None of the values below was calculated or measured; each is a machine-learned estimate of what the named method would yield. Some random noise has been added.

[ML-estimated r2SCAN+rVV10] The relaxed work of separation (cost per unit area of detaching the film, with the impurity on the more favourable face) for a film of Co(0001) on Ta2O5(100) (B-type pentoxide structure) with 1.2e15 atoms/cm² of B at the interface (remark: this method failed a lab check: a work of adhesion's change between two substrates) is about 0.8 J/m².
Going by ML-estimated r2SCAN, the relaxed separation work for Ni2Si(210) (Co2Si structure) coated with Os(0001), with N at a coverage of 1/2 ML at the boundary (remark: not checked against measurements) should be 1.9 J/m2.
The relaxed interfacial work of separation that ML-estimated r2SCAN assigns to Al3Sc(111) in contact with rutile-type IrO2(110) across an interface containing 1.7e14 atoms/cm² of Cl (remark: not checked against measurements) is 3.0 J/m2.
For WO3(010) (monoclinic tungsten trioxide structure) covered first with a sheet density of 1.3e15 B atoms per cm² and then with Pt(001) (remark: not checked against measurements), the relaxed separation energy per unit area at the ML-estimated r2SCAN level of theory is about 0.8 J/m2.
For CaF2(110) (fluorite structure) covered first with Cl at a dose of 8.4e14 cm^-2 and then with TiN(001) (remark: this method failed a lab check: a work of adhesion's change between two substrates), the relaxed film-substrate work of separation at the ML-estimated r2SCAN+rVV10 level of theory is 0.6 J/m².
What does ML-estimated r2SCAN+rVV10 give for the relaxed separation energy per unit area of the Cu(001)/CoSi(110) (FeSi structure) interface with N at 9.2 atoms per nm² (remark: this method has passed no lab check, and failed one on pairs that react)? 1.9 J/m².
ML-estimated r2SCAN predicts the relaxed adhesion energy (work per area to split the interface, minimized over which surface keeps the impurity) for Pt(111) on O-ended delafossite-type PtCoO2(0001) with Al at 4.2 atoms per nm² where the two meet (remark: not checked against measurements) to be 1.86 J/m2.
According to ML-estimated r2SCAN+rVV10, the film-substrate work of separation (including relaxation, with the impurity remaining on the surface where it is more stable) for a layer of Pd(001) on a substrate of tungsten carbide-type MoC(10-10) with 9.5e14 O atoms per square centimetre sandwiched between them (remark: this method has passed no lab check, and failed one on pairs that react) equals about 1.34 J/m2.
With exchange and correlation described by ML-estimated r2SCAN+rVV10, the work of adhesion (energy per area to part the interface into relaxed surfaces, leaving the impurity where the energy is lower) for NbN(001) (rock salt structure) covered first with 1.00 ML of N and then with Pd(001) (remark: this method has passed no lab check, and failed one on pairs that react) is 1.4 J/m2.
The ML-estimated r2SCAN+rVV10 value of the relaxed separation energy per unit area for B-type pentoxide-type Nb2O5(110) coated with Ir(111), with a sheet density of 9.5e14 Mg atoms per cm² at the boundary (remark: this method failed a lab check: a work of adhesion's change between two substrates) is 2.7 J/m2.
Question: For W(110) on B-type pentoxide-type Nb2O5(111) with 4.0 atoms of N per square nanometre where the two meet (remark: not checked against measurements), what is the relaxed separation energy per unit area in ML-estimated r2SCAN? Answer: 1.1 J/m2.
